These calculated values have been blurred a little, so none is exact

The Mg_Al substitutional defect with Hf at a site normally held by Al as its nearest neighbour in θ-Al2O3 was studied in approximate HSE06, where its E_C − ε(+1/0) equals 6.6 eV.
A single O interstitial directly beside interstitial O in β-Ga2O3 was studied in approximate HSE06, where its distance of the +2/0 level below the conduction band equals 2.67 eV.